# Learned estimates of DFT results for materials that may not exist

[ML-r2SCAN+rVV10 with HSE06 band edges] Fm-3m TiN(100) on R-3 MnTiO3(0001) (remark: this method failed a lab check): hole barrier = 2.67 eV
[ML-r2SCAN+rVV10 with HSE06 band edges] Pd3Sn(110) on top of AgCuS(010) (remark: this method failed a lab check): hole barrier = 0.51 eV